# Learned estimates of DFT results for materials that may not exist

Pt(111) [Fm-3m]/CaO(100) [Fm-3m], fit 2; ML-r2SCAN+rVV10 (remark: this method failed a lab check); work of separation: 1.20 J/m²
CuGaS2(110) [I-42d]/Cu2CdSiTe4(110) [I-42m]; ML-r2SCAN+rVV10 (remark: this method failed a lab check); work of separation: 0.45 J/m²